ML estimates for real and hypothetical materials (not simulated directly).

a-Ge-Te-As (33 at.% Te and 11 at.% As, balance Ge) by ML-r2SCAN with HSE06's shift (remark: a learned potential made the glass; this method failed a lab check) → predicted optical gap E_opt from Tauc extrapolation 0.3 eV
amorphous Bi65Nb16Ta12Al7 oxide by ML-r2SCAN+rVV10 (remark: a learned potential made the glass) → formation energy -2.0 eV/atom
MgAuBe (space group F-43m) by ML-r2SCAN meta-GGA → electron-phonon resistivity at 300 K 9 uOhm cm
Be(0001) on GeO2(100) (rutile structure) by ML-r2SCAN+rVV10 with HSE06 band edges → Schottky barrier to the conduction band 0.0 eV
bilayer WNiBr5 by ML-r2SCAN+rVV10 (remark: this method failed a lab check) → work of adhesion 0.22 J m⁻²
Y₂CaRh₄Al(100) surface (space group #139) by ML-RPBE → nitrogen adsorption energy calculated with the RPBE functional -0.9 eV
Na₂Hf₆N₇ (space group #166) by ML-r2SCAN+rVV10 → predicted energy band gap 0.0 eV
Ni₄Bi₃IrSe₁₆ (space group #65) by ML-r2SCAN+rVV10 → shear elastic modulus 28 GPa
Cs₂CdSn₃O₈ (space group #19) by ML-r2SCAN+rVV10 → hole eff. mass 11 m_e
Mn2InSbO6 (space group P1), O migration by the vacancy mechanism, charge: -2, path: the easiest by ML-HSE06 on a learned potential's paths → E_mig 0.9 eV
junction between LaAl₀.₅Y₀.₅O₃ and Ba₀.₅Sr₀.₅TiO₃, (001) orientation, at the in-plane lattice constant of PbTiO₃ by an ML model of a dielectric-dependent hybrid + spin-orbit coupling (remark: this method failed a lab check) → valence band lineup (first layer measured from the second layer) -0.3 eV
HgAuN2F12 (space group Fm-3m) by ML-r2SCAN meta-GGA → formation energy per atom -1.0 eV/atom